Estimates for ideal, clean interfaces

V2AlC(0001) (P63/mmc) on a Ti2C(111) (Fd-3m) substrate / ML-estimated r²SCAN+rVV10 / work of separation 5.31 J/m²
RbDyS2(10-14) (R-3m) on a SnSe(100) (Pnma) substrate / ML-estimated r²SCAN+rVV10 / work of separation 0.6 J/m²
Co2FeAl(110) (Fm-3m) on a MoC(10-10) (P-6m2) substrate / ML-estimated r²SCAN+rVV10 / work of separation 4.87 J/m²
Immm K2PtS2(001) on Cmcm Al2TiO5(011) / ML-estimated r²SCAN+rVV10 / work of separation 0.6 J/m²